Estimated by a model fitted to DFT

We ran surrogate HSE06 on an extra, interstitial Co atom beside a La_Ti substitution in rutile (TiO2) (remark: shallow levels aren't counted) and found that its ε(0/-1) above the valence band maximum is 3.08 eV.
We ran estimated HSE06 on the Cd_Ga-Sr_Ga complex in wurtzite GaN (remark: shallow levels aren't counted) and found that its -1/-2 charge-state transition energy above the VBM is 1.39 eV.
When the V_In defect with an interstitial O atom as its nearest neighbour in bixbyite In2O3 is calculated with estimated HSE06 (remark: shallow levels aren't counted), the ε(+1/0) referenced to the valence band edge is 1.52 eV.
We ran ML-HSE06 on the Zn vacancy next to the Ag-on-Zn substitution in wurtzite ZnO (space group P63mc) (remark: shallow levels aren't counted) and found that its location of ε(-1/-2) above the valence band edge is 1.22 eV.